Estimates, from a fitted model

Each compound, then its ML-estimated melting point [K]
SnCl$_4$: 290
CoCr$_3$As$_2$F$_{21}$: 692
SbBr$_5$: 317
NiPtSn: 1344
IBr$_3$: 340
GdPrTe$_3$: 1710
MnK$_3$Br$_5$: 766
Cr2TiO4: 2095
Ni$_2$Eu: 1372
Te$_{0.4}$S$_{0.6}$: 554
Mn$_2$Mg: 1362
Sc$_2$CBr$_2$: 1463
PtZnCs$_2$Br$_2$Cl$_4$: 746
NCl3: 192
ScGe$_3$: 1176
RbTm₂GaS₅ (rubidium thulium gallium sulfide): 1525